NbSn2 contact on Ge (111) by ML-r2SCAN with HSE06 band edges (remark: this method failed a lab check) → electron barrier height 0.64 eV
TaPd3 contact on BeTe (001) by ML-r2SCAN with HSE06 band edges (remark: this method failed a lab check) → electron barrier height 1.99 eV